Rough figures, taken from calculations and perturbed at random

monoclinic HfO2, Sn on the Hf sublattice paired with the O vacancy at nearest-neighbour distance by approximate HSE06 => complex binding energy for total charge -1 2.01 eV